Neural-network predictions for known or invented materials:

an ML model of a dielectric-dependent hybrid + SOC predicts that the Sr<sub>0.5</sub>Ca<sub>0.5</sub>Hf<sub>0.25</sub>Sn<sub>0.75</sub>O<sub>3</sub>/SrSnO<sub>3</sub> interface on KTa<sub>0.5</sub>Sb<sub>0.5</sub>O<sub>3</sub>(001) (remark: this method failed a lab check) has a valence-band offset (Sr<sub>0.5</sub>Ca<sub>0.5</sub>Hf<sub>0.25</sub>Sn<sub>0.75</sub>O<sub>3</sub> minus SrSnO<sub>3</sub>) of 0.0 eV.

ML-r2SCAN meta-GGA predicts that Nb2Ag3Bi2SbSe13 (P4/nmm) has an estimated band gap of 0.0 eV.

ML-HSE06 hybrid DFT predicts that the (100) surface of Pr2Si3O9 (C2/m) (from the bulk band edges) (remark: 4f levels left out) has an E<sub>vac</sub> − E<sub>VBM</sub> of 7.1 eV.

ML-r2SCAN meta-GGA gives Mg in Co at 750 K a segregation free energy at grain boundaries (ΔF<sub>seg</sub>) of -0.5 eV.

ML-r²SCAN+rVV10 with HSE06 band edges gives GeSe monolayer in contact with Cr(110) (remark: this method failed a lab check) an n-type Schottky barrier height of 1.0 eV.

ML-HSE06 hybrid DFT predicts that antisite Li on the Si sublattice (Li<sub>Si</sub>) in NaLi<sub>3</sub>SiO<sub>4</sub> (I4<sub>1</sub>/a) (remark: further charges may be stable) has a donor level (+/0) above E<sub>v</sub> of 1.5 eV.

ML-r2SCAN meta-GGA predicts that Cr5Ge3 (I4/mcm) has an estimated band gap of 0.0 eV.

ML-r2SCAN meta-GGA predicts that La<sub>2</sub>CoRh(102) (Amm2) has a vacuum work function of 2.8 eV.

ML-r²SCAN+rVV10 gives TlCuO2 (Cmcm) a hole effective mass of 1.2 m₀.

ML-r²SCAN+rVV10 gives Mg5CBi2 (I-4m2) a heat of formation of -0.1 eV atom⁻¹.

ML-r2SCAN meta-GGA predicts that MnRuIn<sub>3</sub> (I4mm) has a heat of formation of 0.0 eV atom⁻¹.

ML-r2SCAN meta-GGA predicts that HgV2S4 (Ima2) has a hole effective mass of 4 m₀.

ML-r2SCAN meta-GGA gives V<sub>6</sub>Ag<sub>2</sub>As<sub>3</sub>Rh<sub>4</sub> (Fm-3m) an electrical resistivity at 300 K of 133 μΩ cm.

ML-r²SCAN+rVV10 gives amorphous Se29Al29Zn25In17 oxide (remark: a learned potential made the glass) a ρ of 4.8 g/cm^3.

ML-r2SCAN meta-GGA gives amorphous SiO2/HfO2 with an oxide layer of 75% W and 25% Mg (remark: a learned potential made the glass; this method failed a lab check; the HfO2 is largely crystalline) a ΔV<sub>th</sub> of -0.19 V.

ML-r²SCAN+rVV10 with HSE06 band edges gives the Pt<sub>2</sub>Si(101)/LiF(100) interface (remark: this method failed a lab check) an n-type Schottky barrier height of 5.6 eV.